Estimates from a network trained on simulations for possibly hypothetical materials.

At the ML-r2SCAN with HSE06 band edges level, V(Ti) in ordered Ti0.5Hf0.5O2 (Cm) (remark: further charges may be stable) shows a (0/+1) CTL above the VBM of 1.2 eV.

According to ML-HSE06, As vacancy in Cs2LiInAs2 (Cmce) (remark: further charges may be stable) has a (0/+1) CTL above the VBM of 1.2 eV.